Estimated by a model fitted to DFT

indium monotelluride (111) [Fm-3m]/palladium monotelluride (10-10) [P63/mmc] interface
functional: ML-predicted r2SCAN+rVV10
work of separation: 0.9 J/m^2

R-3m HgIn(10-14) on Pnma NiSi(111)
functional: ML-predicted r2SCAN+rVV10
work of separation: 2.2 J/m^2